Estimated by a model fitted to DFT

- bulk 2H-WS2, Ga_S-O_i pair: ML-estimated HSE06 (remark: shallow levels aren't counted) +1/0 transition level relative to the CBM (downward) 1.11 eV
- bixbyite Y2O3, Be on Y's site next to Si on O's site: estimated HSE06 (remark: shallow levels aren't counted) CBM-referenced depth of ε(-2/-3) 1.19 eV
- sinoite (Si2N2O), gallium in place of one oxygen atom next to a vacancy on the silicon site: estimated HSE06 (remark: shallow levels aren't counted) ε(+1/0) measured down from the conduction band edge 4.11 eV
- 4H-SiC, nearest-neighbor pair of a C interstitial and Zn on the Si site: ML-predicted HSE06 (remark: shallow levels aren't counted) transition level below conduction band (-1/-2) 0.48 eV
- SiGe, ordered as zinc blende (the real alloy is random), Ag in place of one Ge atom paired with B in place of one Si atom: ML-HSE06 (remark: shallow levels aren't counted) transition level below conduction band (+1/0) 1.08 eV
- MgO (Fm-3m), Cu_i-H_i pair: surrogate HSE06 (remark: shallow levels aren't counted) E_C − ε(+2/0) 2.33 eV
- monoclinic ZrO2 (P21/c), Ba in place of one Zr atom paired with substitutional Te on the O sublattice: ML-predicted HSE06 (remark: shallow levels aren't counted) +4/+2 thermodynamic level below the CBM 3.89 eV
- monoclinic HfO2, La at a site normally held by Hf paired with an empty Hf lattice site at nearest-neighbour distance: surrogate HSE06 (remark: shallow levels aren't counted) E_C − ε(0/-1) 4.57 eV
- crystalline InGaZnO4, with Ga and Zn ordered in rows, nearest-neighbor pair of an oxygen interstitial and an arsenic atom occupying an oxygen site: ML-estimated HSE06 (remark: shallow levels aren't counted) transition level below conduction band (+3/+1) 1.44 eV
- wurtzite AlN, single Ca atom replacing Al in the first coordination shell of Te on the N sublattice: ML-predicted HSE06 (remark: shallow levels aren't counted) transition level below conduction band (+4/+3) 5.17 eV
- rutile GeO2, C on Ge's site next to P on O's site: ML-HSE06 (remark: shallow levels aren't counted) +5/+3 level below the conduction band minimum 2.84 eV
- hexagonal La2O3, indium on the lanthanum site paired with a hydrogen interstitial: ML-predicted HSE06 (remark: shallow levels aren't counted) transition level below conduction band (+1/-1) 1.93 eV
- β-Si3N4 (P63/m), Lu atom occupying a Si site next to an O_N substitution: ML-estimated HSE06 (remark: shallow levels aren't counted) transition level below conduction band (+1/0) 5.62 eV
- zinc-blende GaP, one Ca atom in place of a host Ga atom with Mg occupying one Ga site as its nearest neighbour: ML-predicted HSE06 (remark: shallow levels aren't counted) E_C − ε(-1/-2) 1.85 eV
- silicon, gold replacing a silicon atom next to zinc at a silicon site: surrogate HSE06 (remark: shallow levels aren't counted) 0/-1 transition level relative to the CBM (downward) 0.76 eV
- zinc-blende InP (F-43m), Cl_i defect in the first coordination shell of Sc on the In sublattice: ML-estimated HSE06 (remark: shallow levels aren't counted) transition level below conduction band (+1/-1) 0.48 eV
- α-quartz SiO2, nearest-neighbor pair of a fluorine interstitial and yttrium at a silicon site: ML-estimated HSE06 (remark: shallow levels aren't counted) CBM-referenced depth of ε(+2/+1) 7.71 eV
- diamond, nearest-neighbor pair of interstitial Fe and a S_C substitution: ML-HSE06 (remark: shallow levels aren't counted) depth of the 0/-1 level below the CBM 0.7 eV
- β-Ga2O3, first-neighbour pair formed by an extra Ga atom between lattice sites and one C atom in an interstitial position: estimated HSE06 (remark: shallow levels aren't counted) transition level below conduction band (+5/+4) 2.52 eV
- bulk 2H-WSe2, interstitial W beside Mg on the W site: ML-estimated HSE06 (remark: shallow levels aren't counted) ε(+1/0) measured down from the conduction band edge 1.36 eV
- HfSiO4 (I41/amd), Zr at a Si site beside Si at a Hf site: estimated HSE06 (remark: shallow levels aren't counted) ε(-2/-4) measured down from the conduction band edge 0.34 eV
- bixbyite In2O3 (Ia-3), Sb_In-Sr_In complex: ML-HSE06 (remark: shallow levels aren't counted) energy of the +2/+1 transition below the conduction band bottom 2.51 eV
- zinc-blende GaAs, As atom occupying a Ga site next to Cd in place of one Ga atom: ML-predicted HSE06 (remark: shallow levels aren't counted) 0/-1 thermodynamic level below the CBM 0.25 eV
- wurtzite BeO (P63mc), Na in place of one Be atom beside Ge at a Be site: ML-HSE06 (remark: shallow levels aren't counted) transition level below conduction band (+2/+1) 9.53 eV
- 2H-MoS2, Si_Mo-Si_Mo complex: ML-estimated HSE06 (remark: shallow levels aren't counted) E_C − ε(-1/-2) 0.88 eV
- rutile TiO2, Al at a site normally held by Ti as a nearest neighbour of the Ba-on-Ti substitution: ML-estimated HSE06 (remark: shallow levels aren't counted) ε(-1/-3) measured down from the conduction band edge 2.12 eV
- bulk hexagonal BN, B_N-W_B complex: estimated HSE06 (remark: shallow levels aren't counted) energy of the 0/-1 transition below the conduction band bottom 1.57 eV
- Ge-I, 1NN complex of N substituting for Ge with the Lu_Ge substitutional defect: ML-predicted HSE06 (remark: shallow levels aren't counted) distance of the 0/-1 level below the conduction band 0.18 eV
- zinc-blende CdTe, Nb on Cd's site next to interstitial Cl: surrogate HSE06 (remark: shallow levels aren't counted) transition level below conduction band (+2/0) 1.24 eV
- α-Al2O3, Cl on O's site next to Ga on O's site: ML-estimated HSE06 (remark: shallow levels aren't counted) transition level below conduction band (+2/+1) 4.88 eV